Surrogate-model predictions

Q: What does ML-estimated r2SCAN+rVV10 give for LaSe (100) deposited on YNi2 (111)?
A: The work of separation (WoS) is 1.76 J/m².

Q: What does ML-estimated r2SCAN+rVV10 give for LiZn (100) deposited on cubic C (111) (remark: this method failed a lab check: work of separation)?
A: The work of separation (WoS) is 3.38 J/m².